These calculated values have been blurred a little, so none is exact

Q: What does approximate HSE06 give for the nearest-neighbour configuration of substitutional F on the O site and C occupying one O site in c-In2O3 (remark: C_O–F_O(+7) may not be converged; the host may rearrange around C_O–F_O(+5); C_O–F_O(+5) may not be converged)?
A: The transition level above valence band (+7/+5) is 0.73 eV.

Task: estimate the approximate HSE06 result for the Ga_Al-Si_Al complex in α-Al2O3 (remark: some electrons of Ga_Al–Si_Al(-3) may be the host's own).
Answer: (-1/-3) level measured from the valence band maximum 7.9 eV

Q: What does approximate HSE06 give for a C_O substitution next to a Ti atom occupying a Zr site in monoclinic ZrO2 (space group P21/c) (remark: the host may rearrange around C_O–Ti_Zr(+6); C_O–Ti_Zr(+6) may not be converged)?
A: The ε(+6/+4) above the valence band maximum is 2.61 eV.

Q: What does approximate HSE06 give for interstitial H and one P atom in place of a host Si atom side by side in hafnon, HfSiO4 (remark: some electrons of P_Si–H_i(-4) may be the host's own; the host may rearrange around P_Si–H_i(-6); some electrons of P_Si–H_i(-6) may be the host's own; P_Si–H_i(-6) may not be converged)?
A: The transition level above valence band (-4/-6) is 6.42 eV.

Q: What does approximate HSE06 give for the N_O-V_O pair in monoclinic HfO2?
A: The +4/+3 level relative to the VBM is 1.51 eV.

Q: What does approximate HSE06 give for the Al_Si substitutional defect and a single C atom replacing O on neighbouring sites in α-quartz SiO2 (space group P3221) (remark: Al_Si–C_O(-1) is lower with its parts further apart; Al_Si–C_O(-3) has rearranged away from the named sites; Al_Si–C_O(-3) may not be converged)?
A: The ε(-1/-3) referenced to the valence band edge is 5.94 eV.

Q: What does approximate HSE06 give for the first-neighbour pair formed by substitutional C on the N site and a vacancy on the Ga sublattice in wurtzite GaN (space group P63mc) (remark: C_N–v_Ga(+2) can rearrange into a lower defect; C_N–v_Ga(0) can rearrange into a lower defect; C_N–v_Ga can rearrange into a lower defect)?
A: The energy of the +2/0 transition above the valence band top is 1.69 eV.

Task: estimate the approximate HSE06 result for a nearest-neighbor pair of Y replacing a Ca atom and substitutional Y on the Ca sublattice in CaF2 (space group Fm-3m) (remark: the host may rearrange around Y_Ca–Y_Ca(0); the host may rearrange around Y_Ca–Y_Ca(-1)).
Answer: 0/-1 ionization level above the VBM 8.09 eV

Task: estimate the approximate HSE06 result for the C_O-C_O pair in Hf0.5Zr0.5O2 in hafnia's polar orthorhombic form, with Hf and Zr in alternate (001) planes (remark: a level of C_O–C_O may be missing).
Answer: ε(+4/+2) above the valence band maximum 1.64 eV

Task: estimate the approximate HSE06 result for a complex of an empty Ge lattice site and interstitial F at nearest-neighbour separation in zinc-blende SiGe (an ordered alloy) (remark: v_Ge–F_i can rearrange into a lower defect).
Answer: transition level for -1/-2 relative to the VBM 1.02 eV

Task: estimate the approximate HSE06 result for the V_N-H_i complex in wurtzite AlN (space group P63mc).
Answer: location of ε(-1/-2) above the valence band edge 5.31 eV

Q: What does approximate HSE06 give for Be on Ga's site next to Li on Ga's site in β-Ga2O3?
A: The -1/-2 level, VBM-referenced is 1.59 eV.

Q: What does approximate HSE06 give for the F_O-V_Ti complex in rutile (TiO2) (remark: sensitive to the host's soft mode; F_O–v_Ti(+2) can rearrange into a lower defect; the host may rearrange around F_O–v_Ti(+2); a lower state of F_O–v_Ti(+2) may be missing; the host may rearrange around F_O–v_Ti(+1); F_O–v_Ti can rearrange into a lower defect)?
A: The transition level above valence band (+2/+1) is 0.91 eV.